V2GaSiB2O9 [I41/amd]; ML-HSE06 hybrid DFT; predicted band gap: 1.79 eV
C11H8ITa3O2 [P-1]; ML-r2SCAN+rVV10; formation energy: -0.36 eV/atom